Machine-learning estimates, not calculations

[surrogate r2SCAN+rVV10] P-4m2 HgCdTe2(112) [zincblende (110)] on a Fm-3m SnTe(110) substrate: work of separation = 0.54 J/m²
[surrogate r2SCAN+rVV10] Fm-3m Ag(100) on a Cmcm YGe3(001) substrate: work of separation = 1.81 J/m²